Estimates, from a fitted model

Columns: ML-estimated heat conductivity [W/(m K)]; ML-estimated melting point [K]; ML-estimated shear modulus μ [GPa]; ML-estimated formation energy [eV/atom]
CdIn₂GeSe₆: 0.95 1093 16.0 -0.58
Ba₀.₉₅Sr₀.₀₅Ga₂GeSe₆: 0.64 1164 18.9 -1.00
TaAs₀.₀₈₃P₀.₇₄₇: 11.0 2325 106 -0.84
rhombohedral FOTb: 5.3 2411 71 -4.21
Ho₀.₉₅Gd₀.₀₅I₃: 0.72 1142 8.5 -1.59
Cu3NbS3.05Se0.95: 2.99 1374 26.7 -0.68
K₂YBi₀.₉Fe₀.₁F₈: 1.34 1024 23.7 -3.32
Zr₁.₀₇Hf₀.₀₅Ir₀.₉₈Sb₀.₉: 6.9 2144 73 -1.02